Machine-learning estimates, not calculations

TiAl(110)/HfIr3(111) interface
functional: estimated r2SCAN+rVV10
ideal work of separation: 4.74 J/m2

bcc W(100)/YI3(0001) interface
functional: estimated r2SCAN+rVV10
remark: this method failed a lab check: work of separation
ideal work of separation: 0.67 J/m2